Estimates, from a fitted model

Columns: ML-estimated formation enthalpy per atom [eV/atom]; ML-estimated volume per atom [Å³/atom]; ML-estimated total thermal conductivity [W/(m K)]
Al7O10: -3.49 8.50 35.9
CsCl2: -1.56 37.1 0.63
thulium(III) telluride: -1.51 32.7 1.53
SrTaN2: -1.50 13.26 13.2
PrHoO3: -3.83 14.73 2.07
Cs2NaPtCl6: -1.65 28.4 0.64
TbP7Ir3O25: -2.14 12.87 3.38
MgMoH12O10: -1.34 9.50 1.60